Surrogate-model predictions

Compound  Functional  Work of separation [J/m²]
Ta2Si (211) [I4/mcm]/TiTe2 (0001) [P-3m1] interface  estimated r²SCAN+rVV10  1.3